crystal	space group	case	method	remark	result
Ti3CuPt8 intermetallic	R-3m	-	ML-DFT (r2SCAN)	-	elastic stiffness C13 151 GPa
Zr2MnSi (zirconium manganese silicide)	P4/mmm	-	ML-DFT (r2SCAN)	-	total magnetic moment per atom 0.002 μB/atom
Ni2CdSnS4	I-42m	Al on Sn's site	ML-r2SCAN with HSE06 band edges	further charges may be stable	(0/-1) CTL below the CBM 1.15 eV
Ba10In4Cu4AgSeN5	P21/m	-	ML-r2SCAN+rVV10	-	optical reflectivity R at 633 nm 36.8 %
ScB12/GaAs(001) interface	-	-	ML-r2SCAN with HSE06 band edges	this method failed a lab check	p-type barrier height 0.82 eV
Ca4Pt2Ga3 intermetallic	C2/m	-	ML-DFT (r2SCAN)	-	longitudinal speed of sound 3.82 km s⁻¹
Cu3TaS4 (copper tantalum sulfide)	P-43m	antisite Ta on the Cu sublattice (Ta_Cu), defect formation energy minimized over growth conditions	ML-r2SCAN+rVV10 with HSE06 band edges	further charges may be stable	E_f(q = -1, EF = E_VBM) 6.08 eV
BaCaSb3AsAu4	P-3m1	-	ML-r2SCAN+rVV10	-	characteristic Debye temperature Θ 162 K
Nb3Ga2Ge3 (niobium gallium germanide)	Cmcm	-	ML-DFT (r2SCAN)	-	ħω of the lowest plasmon 18.8 eV
CdSbSe2Cl	Pnma	-	ML-DFT (r2SCAN)	-	hole-polaron mass m_pol 2.09 m_0
Sr2RuAuN	P4/mmm	-	ML-DFT (r2SCAN)	-	min. plasma freq. 2.77 eV
ordered Sr0.5Ca1.5Sn2F9	P4/nmm	-	ML-r2SCAN+rVV10 shifted to the HSE06 gap	-	refractive index n (λ = 589 nm) 1.67